R-3m PdCoO2(01-12) on R-3m Bi2Se3(0001), fit 2; ML-r2SCAN+rVV10; closest atomic contact across the interface: 2.51 Å
Ga4GeP2Se (I-42m); ML-r2SCAN+rVV10 and r2SCAN; highest shear-mode piezoelectric charge coefficient: 5.1 pC/N
Zr3Sn (Pm-3m); ML-DFT-r2SCAN; solar absorptivity of the opaque material: 39.6 %
Lu2NBr2F (P21); ML-optB86b-vdW; net magnetic moment μ: 0.000 μB/atom
BaPt2Co3 (Cmcm); ML-DFT-r2SCAN; real permittivity ε′ at 633 nm: -1.9
VHPdRu (Cmce); ML-DFT-r2SCAN; energy advantage of parallel spin alignment over the best alternative arrangement: -5 meV per magnetic atom
Ag6GaB9Sb12 (I-4); ML-DFT-r2SCAN; average volume per atom: 20.8 A^3/atom
LaMgAu4S4 (P3121); ML-r2SCAN+rVV10; highest LO phonon frequency at Γ: 362 cm-1